At the ML-DFT-HSE06 level, C<sub>7</sub>H<sub>6</sub>Cl<sub>2</sub>N<sub>2</sub>O in #14 shows an estimated VBM–CBM gap of 3.99 eV. At the ML-DFT-HSE06 level, Sr3BaO4 in P4/mmm shows an estimated VBM–CBM gap of 4.03 eV. According to ML-HSE06+D3, Ga<sub>2</sub>SnTe<sub>4</sub> in #2 has an estimated VBM–CBM gap of 0.76 eV. At the ML-DFT-HSE06 level, YCaPa<sub>2</sub>N<sub>5</sub> in #63 shows an estimated VBM–CBM gap of 1.75 eV. At the ML-DFT-HSE06 level, InCe<sub>3</sub>O<sub>4</sub>Br<sub>4</sub> in #38 shows an estimated VBM–CBM gap of 3.03 eV. At the ML-DFT-HSE06 level, Cs<sub>2</sub>TcBr<sub>6</sub> in #225 shows an estimated VBM–CBM gap of 2.70 eV. According to ML-DFT-HSE06, Se<sub>6</sub>H<sub>10</sub>N<sub>4</sub>O in #2 has an estimated VBM–CBM gap of 2.36 eV. At the ML-HSEsol level, RbNa<sub>3</sub>GeS<sub>4</sub> in #215 shows an estimated VBM–CBM gap of 3.66 eV.